Predictions of a model fitted to DFT (not first-principles results)

With ML-PBEsol+SOC, we obtain for NiPtB2 (space group Amm2) an intrinsic resistivity at 300 K of 18.6 micro-ohm cm. Calculations on the TiSe2–1L GaSe interface with ML-r2SCAN+rVV10 with HSE06 band edges (remark: this method failed a lab check) yield an n-type Schottky barrier height of 2.05 eV. With ML-r2SCAN+rVV10, we obtain for BeZnIn2Ga2Te2Se6 (space group P1) (at T = 300 K) a monoisotopic lattice thermal conductivity of 5.1 W m⁻¹ K⁻¹. Calculations on cubic SrS(100) on orthorhombic Cs2Se3(110) with ML-r2SCAN+rVV10 (remark: this method failed a lab check) yield a work of separation of 0.29 J/m^2.